Within ML-r²SCAN+rVV10, V_Sc⁰ in ScKTe2 (I41/amd, tetragonal) (scandium chemical potential at its upper limit) is found to have a ΔE_f of 5.7 eV.
Within ML-r2SCAN, V_O⁰ in CaNi2P2O8 (R-3, rhombohedral) (oxygen chemical potential at its upper limit) is found to have a ΔE_f of 4.6 eV.
Within ML-r2SCAN, V_Hf⁰ in Fe2HfSi2 (I4/mmm, tetragonal) (hafnium chemical potential at its upper limit) is found to have a ΔE_f of 3.9 eV.
V_Lu⁰ in Co2Lu3Ge3 (Cmcm, orthorhombic) (lutetium chemical potential at its upper limit) was studied in ML-r2SCAN, where its ΔE_f equals 3.3 eV.
Within ML-r²SCAN+U, V_Sc⁰ in Mn2ScCsO5 (P4/mmm, tetragonal) (scandium chemical potential at its upper limit) is found to have a ΔE_f of 11.0 eV.
Within ML-r2SCAN, V_Y⁰ in CuY2Sb4 (P4/nmm, tetragonal) (yttrium chemical potential at its upper limit) is found to have a ΔE_f of 4.4 eV.
Within ML-HSE06, V_O⁰ in Zn2MgO3 (Cmmm, orthorhombic) (oxygen chemical potential at its upper limit) is found to have a ΔE_f of 4.6 eV.
Within ML-r²SCAN+rVV10, a neutral Ra vacancy in Ra3Sb2O (Pbam) (Ra-rich) is found to have a ΔE_f of 3.8 eV.
V_La⁰ in Ag2PtLa (Cmcm, orthorhombic) (lanthanum chemical potential at its upper limit) was studied in ML-r2SCAN, where its ΔE_f equals 3.7 eV.
Within ML-r2SCAN, a neutral S vacancy in Mg2TiCr4Co2S12 (C2) (S-rich) is found to have a ΔE_f of 3.1 eV.
Within ML-r2SCAN, a neutral Sr vacancy in CaSr3Ir4O12 (Im-3) (Sr-rich) is found to have a ΔE_f of 6.1 eV.
Within ML-r2SCAN, V_Au⁰ in CaSc2GeAs7Au6 (P3, trigonal) (gold chemical potential at its upper limit) is found to have a ΔE_f of 0.5 eV.
V_Ca⁰ in Ru3Ca4O10 (Cmce, orthorhombic) (calcium chemical potential at its upper limit) was studied in ML-r2SCAN, where its ΔE_f equals 6.0 eV.
V_Mg⁰ in Nb4MgSe8 (C2/m, monoclinic) (magnesium chemical potential at its upper limit) was studied in ML-r2SCAN, where its ΔE_f equals 2.7 eV.
Within ML-r2SCAN, V_N⁰ in Ca3BN3 (P63/mmc, hexagonal) (nitrogen chemical potential at its upper limit) is found to have a ΔE_f of 3.2 eV.
Within ML-r2SCAN, a neutral Ta vacancy in TaGaC (P3m1) (Ta-rich) is found to have a ΔE_f of 3.4 eV.
V_Si⁰ in Mo5Si3 (I4/mcm, tetragonal) (silicon chemical potential at its upper limit) was studied in ML-r2SCAN, where its ΔE_f equals 2.4 eV.
Within ML-LDA, Vac_V⁰ in AlGa2V6 (P-1, triclinic) (vanadium chemical potential at its upper limit) is found to have a ΔE_f of 1.8 eV.
Within ML-r2SCAN, V_Mg⁰ in Au4MgY2Ca (R-3m, rhombohedral) (magnesium chemical potential at its upper limit) is found to have a ΔE_f of 1.6 eV.
Vac_Zn⁰ in V4Na2ZnO12 (P4/nbm, tetragonal) (zinc chemical potential at its upper limit) was studied in ML-r2SCAN, where its ΔE_f equals 6.8 eV.
A neutral Y vacancy in Y2Ge (P-3m1) (Y-rich) was studied in ML-r2SCAN, where its ΔE_f equals 1.5 eV.
V_Se⁰ in Bi7MgHo7TeSe21 (P-1, triclinic) (selenium chemical potential at its upper limit) was studied in ML-r²SCAN+rVV10, where its ΔE_f equals 2.3 eV.
V_Ta⁰ in Fe2Ta (P63/mmc, hexagonal) (tantalum chemical potential at its upper limit) was studied in ML-r2SCAN, where its ΔE_f equals 3.2 eV.
V_N⁰ in C9H6Br3N (P-1, triclinic) (nitrogen chemical potential at its upper limit) was studied in ML-r2SCAN, where its ΔE_f equals 2.1 eV.
Within ML-r2SCAN, V_Sc⁰ in Co4Sc8B (Fd-3m, cubic) (scandium chemical potential at its upper limit) is found to have a ΔE_f of 1.8 eV.
Within ML-r2SCAN, V_Te⁰ in BiLiGe3Te5 (R3m, rhombohedral) (tellurium chemical potential at its upper limit) is found to have a ΔE_f of 1.6 eV.
V_Ir⁰ in Ir3La (Pm-3m, cubic) (iridium chemical potential at its upper limit) was studied in ML-r2SCAN, where its ΔE_f equals 0.1 eV.
V_F⁰ in Al2CuSi2O7F2 (Pnma, orthorhombic) (fluorine chemical potential at its upper limit) was studied in ML-r2SCAN, where its ΔE_f equals 5.5 eV.
V_Pd⁰ in Pd5Zr (P6/mmm, hexagonal) (palladium chemical potential at its upper limit) was studied in ML-PBEsol, where its ΔE_f equals 1.2 eV.
A neutral S vacancy in PtS2 (P-3m1) (S-rich) was studied in ML-r²SCANh, where its ΔE_f equals 2.1 eV.
Within ML-r²SCAN+rVV10, V_Bi⁰ in BiGa2K3Te3SeO2 (R3m, rhombohedral) (bismuth chemical potential at its upper limit) is found to have a ΔE_f of 3.4 eV.
Within ML-r2SCAN, V_Rh⁰ in RhTaGe (Pnma, orthorhombic) (rhodium chemical potential at its upper limit) is found to have a ΔE_f of 2.2 eV.